crystal	space group	case	functional	remark	result
Ba4InVO8	Pc	temperature: 300	ML-r2SCAN	-	directionally averaged lattice thermal conductivity κl at room temperature for a monoisotopic composition (Peierls–Boltzmann equation, r2SCAN) 1.00 W/mK
amorphous Al2O3-TiO2-GeO2 (molar ratio 46:33.6:20.4)	-	-	ML-r2SCAN with HSE06's shift	a learned potential made the glass; this method failed a lab check	predicted E_Tauc 4.41 eV
Y2CoGe2	C2/m	Y/Co site exchange, charge: 0	ML-r2SCAN	-	energy cost of swapping two nearby atoms 3.23 eV
Nb4CuNi	P4/mnc	-	ML-r2SCAN	-	formation energy from the elements -0.04 eV/atom